Output of a DFT surrogate (not first-principles results)

| compound | space group | system | method | isotopically pure κph [W/mK] |
|---|---|---|---|---|
| germanium(IV) sulfide | I41/acd, No. 142 | evaluated at temperature T = 300 K | ML-DFT (r2SCAN) | 1.79 |